Output of a DFT surrogate for possibly hypothetical materials (not first-principles results).

We ran ML-r²SCAN and r²SCAN+rVV10 on ZnSb2F8 in C2/m and found that its highest polar longitudinal frequency is 581 cm-1.
When LiSbF6 in R-3 is calculated with ML-r2SCAN, the highest polar longitudinal frequency is 697 cm-1.
When HfSn15O32 in Fmmm, no. 69 is calculated with ML-r2SCAN, the highest polar longitudinal frequency is 762 cm-1.
We ran ML-r2SCAN on ordered Cs0.4K0.6SrAs in P321, no. 150 and found that its highest polar longitudinal frequency is 183 cm-1.
When TlYCu2F8 in I422 is calculated with ML-r2SCAN, the highest polar longitudinal frequency is 552 cm-1.
When BaV2O6 in C2/c is calculated with ML-r2SCAN, the highest polar longitudinal frequency is 1039 cm-1.
We ran ML-r²SCAN+rVV10 and r²SCAN on BaCd2TeSe2 in P4mm and found that its highest polar longitudinal frequency is 202 cm-1.
We ran ML-r2SCAN on ScLaCdS4 in P21/m, no. 11 and found that its highest polar longitudinal frequency is 385 cm-1.
When BaLuCrSeO6 in R-3m, no. 166 is calculated with ML-r²SCAN+U and HSE06, the highest polar longitudinal frequency is 734 cm-1.
When NaTmS2 in R-3m, no. 166 is calculated with ML-r²SCAN+rVV10 and r²SCAN, the highest polar longitudinal frequency is 319 cm-1.
When CuCl2 in C2/m, no. 12 is calculated with ML-r²SCAN+rVV10 and HSE06, the highest polar longitudinal frequency is 334 cm-1.
We ran ML-r2SCAN on LaTlO3 in C2/c and found that its highest polar longitudinal frequency is 590 cm-1.